We used a machine-learned model to estimate what the named method would give for every value below; these are not calculations or measurements. Some random noise has been added.

The surrogate r2SCAN value of the relaxed film-substrate work of separation for Ag(111) on β-YF3-type YF3(111) with Mg at an areal density of 3.4 nm^-2 where the two meet (remark: not checked against measurements) is 0.97 J/m2.
When LaScO3(001) (orthorhombic perovskite structure) covered first with H impurities at 9.7e14 cm⁻² and then with Mo(110) (remark: not checked against measurements) is treated with surrogate r2SCAN, the interfacial work of separation is about 0.78 J/m².
For the relaxed work of separation (impurity left on the energetically preferred surface) of an interface holding 5.8e14 atoms/cm² of Si between Ti(0001) and SnO2(110) (rutile structure) (remark: not checked against measurements), surrogate r2SCAN yields 3.59 J/m2.
The surrogate r2SCAN+rVV10 value of the relaxed separation work for Pb(111) on Ti-ended Ti5Si3(10-11) (Mn5Si3 structure) with S impurities at 9.0e14 cm⁻² between them (remark: this method has passed no lab check, and failed one on pairs that react) is about 0.7 J/m².
Here the relaxed work of adhesion for Ru(0001)/B-ended aluminium diboride-type NbB2(0001) with an amount of N equivalent to 0.67 ML between film and substrate (remark: not checked against measurements) is given by surrogate r2SCAN as 1.80 J/m².
Next is the interface between Pt3Sn(111) and fluorite-type CaF2(111) containing 13.5 Cl atoms per square nanometre (remark: not checked against measurements), where surrogate r2SCAN puts the work of separation (relaxed, with the impurity staying on whichever surface gives the lower energy) at 0.1 J/m2.
System: the W(110)-on-HfO2(-111) (baddeleyite structure) interface carrying 1.4e15 atoms/cm² of C (remark: this method failed a lab check: a work of adhesion's change between two substrates); functional: surrogate r2SCAN+rVV10; work of separation after relaxation: 0.4 J/m².
The surrogate r2SCAN prediction for the separation energy per unit area (after relaxation, impurity kept on the side that minimizes the energy) of the Sr(001)/YSi(010) (CrB structure) boundary decorated with 0.88 ML of C (remark: not checked against measurements) is 1.2 J/m².
Entry for a layer of Fe(110) on a substrate of RuSi(110) (caesium chloride structure) with 9.8e14 atoms/cm² of H sandwiched between them (remark: not checked against measurements): surrogate r2SCAN relaxed work of separation (cost per unit area of detaching the film, with the impurity on the more favourable face) = 3.26 J/m².
The relaxed work of separation (impurity left on the energetically preferred surface) for the Mg(0001)/Ti-ended 211 MAX-type Ti2AlN(0001) boundary decorated with B at 8.1 atoms per nm² (remark: this method has passed no lab check, and failed one on pairs that react), according to surrogate r2SCAN+rVV10, is 2.52 J/m2.
